1. C$_3$H$_{15}$Cl$_3$MnIO$_3$P (No. 4): ML-r2SCAN+rVV10 bulk modulus B 14 GPa
2. Ca$_3$Pd$_4$Zn$_4$ (No. 71): ML-r2SCAN mean imaginary dielectric constant ε₂ due to interband transitions at wavelengths of 800 to 2500 nm 39
3. SrAgPdF$_9$ (No. 166): ML-HSE06 bandgap calculated with spin–orbit coupling (SOC) 2.4 eV
4. cubic GaP(110) covered by body-centered tetragonal In(001): ML-r2SCAN+rVV10 with HSE06 band edges (remark: this method failed a lab check) hole Schottky barrier 0.8 eV
5. Co(0001) on TiO2(110) (rutile structure): ML-r2SCAN+rVV10 (remark: this method failed a lab check) contact angle θ 116 degrees
6. V$_6$IrAl (No. 200): ML-r2SCAN Poisson ratio (ν) 0.30
7. FeSb$_2$Se$_4$ (No. 166): ML-r2SCAN+rVV10 arithmetic mean of the phonon frequencies 118 1/cm
8. AcBi$_3$Sb$_6$S$_4$ (No. 12): ML-r2SCAN electronic DOS g(E$_F$) 0.038 per eV per atom
9. Ca$_{20}$Ge$_9$Zr$_3$O$_{44}$ (No. 1): ML-HSE06 net magnetic moment μ 0.00 μB per atom
10. Cu$_3$B$_5$Pt$_{10}$Au$_3$ (No. 83): ML-r2SCAN transverse sound velocity 1.7 km/s
11. SmAgOSe (P4/nmm): ML-HSE06 electronic zero-frequency reflectivity R(0) 0.19
12. Ti$_3$Au$_2$Sr$_3$ (No. 189): ML-r2SCAN ω$_p$,min 1.2 eV
13. USbAs (P4/nmm): ML-r2SCAN CIE 1976 lightness 75
14. CaAcTcP4 (P21/m): ML-r2SCAN ΔE$_f$ with SOC -1.0 eV/atom
15. Fe2(SeO4)3 (P21/c): ML-r2SCAN+U shifted to the HSE06 gap refractive index at 589 nm 1.9
16. Er$_2$Sc$_2$Ge$_2$H$_3$ (No. 139): ML-r2SCAN electronic DOS g(E$_F$) 0.29 per eV per atom